Estimates, from a fitted model

# ML-estimated elastic stiffness constant C44 [GPa]; ML-estimated volume per atom [Å³]; ML-estimated modulus of elasticity [gigapascals]; ML-estimated bulk modulus [gigapascals]
O4F 3.12 14.06 12.7 5.1
Ge7S3 25.9 21.4 57 36.9
Rb3Ni3AgCl10 7.5 24.9 26.5 23.4
magnesium monofluoride 40.8 12.40 102 66
La1.95Sr0.05CuO4 62 13.84 182 136
ErRh2CB2 39.8 11.98 176 208
Cr0.97Fe0.03 104 12.00 277 159
Re0.98Ni0.02 168 14.61 456 373
HfAlCu2 75 14.70 154 137
Te0.0984PbO1.8696 (P42/mnm) 44.9 14.65 104 110
DyAl2.98Co0.02 68 19.26 134 80
V0.9Cr0.1 34.9 13.61 124 168
Lu0.75Sc0.25Be13 121 9.40 266 121
Fe1.35Co2.65 115 11.61 196 170
V0.765Ge1.5B0.5 100 13.47 238 152
Ca3Ga 20.0 33.6 33.6 27.0
GaGe6Sb5O22 26.7 14.58 73 49.0
F2 (P63/mmc) 1.35 15.11 8.7 3.87
NbTiCo 58 14.95 178 179
Ni0.55Ru0.45 150 12.29 318 250
FeClF 15.3 16.95 53 43.5
ZnSc2O4 86 11.83 206 173
Ti2Ba3TePb3O14 48.0 14.88 124 92
LuCoAl4Ge2 61 17.73 146 99